What's the ML-estimated formation enthalpy per atom of Th0.7Ce0.3O2? It's -4.0 eV per atom.